These calculated values have been blurred a little, so none is exact.

Turning to a cubic Ag3PO4(110)/orthorhombic LaYO3(100) junction, the approximate r2SCAN+rVV10 with HSE06 band edges conduction offset (film less substrate) amounts to about -4.7 eV.
The binding energy (positive if they attract) (between neutral defects) obtained with approximate HSE06 for Zr on Al's site next to a vacancy of Al in wurtzite AlN (P63mc) (remark: v_Al can rearrange into a lower defect) is about 3.90 eV.
For reference, the approximate r2SCAN segregation energy (from the interior of Si) for Se in place of Ge or Si at the interface of Si0.5Ge0.5 on Si(110) (1.19×10¹⁴ per cm²) (remark: the alloy is an ordered stand-in) is about -0.01 eV.
Here the shift of the electron barrier for the B-doped a-Ti0.50Si0.50/Si contact (sample 17, dopant on Si site 10 in the film, coordination 6 Ti + 1 Si) is given by approximate r2SCAN (Ansatz, on VASP's structure) as about 0.1 eV.
